Machine-learning estimates, not calculations

Formula	Theory	Work of separation [J m⁻²]
P6/mmm MgB2(0001) on Fm-3m Co2FeAl(111)	surrogate r2SCAN+rVV10	4.55